Surrogate-model predictions

ferroelectric orthorhombic HfO2, (S_{O} + Al_{Hf}) complex / ML-HSE06 / binding energy (positive if they attract) (Al_Hf(-1) + S_O(+6) → Al_Hf–S_O(+5)): 3.65 eV
4H-SiC (P6_3mc, hexagonal), (Na_{i} + F_{i}) complex / ML-estimated HSE06 / binding energy (positive if they attract) (Fermi level at the conduction band's bottom): 0.86 eV